Estimates, from a fitted model

For each compound: ML-estimated band gap E_g [electronvolts]; ML-estimated Debye temperature [K]
SrIn2GeSe6: 2.05 195
Mg(LaTe2)2: 1.42 188
Cs4HgSe3.9P0.1HO0.5: 1.86 113
La5Cu6.33S7O3.3Si0.7: 2.32 320
Ba3Sn1.06Bi1.94Se8: 0.93 187
PAgS2: 2.52 203
AgCuHgGeSe4: 0.77 191
N4Cl2O5: 3.24 188
Cs2AgBiBr1.08I4.92: 1.99 120
RbBaCl3: 7.57 175
ScInTeO6: 3.97 505
V2S3O8: 2.11 371
KIn0.9Cr0.1S2: 2.36 215
CeH7PdZn2: 1.65 320
ZnTe0.98S0.02: 2.23 224
Yb1.4Er0.6O3: 4.72 386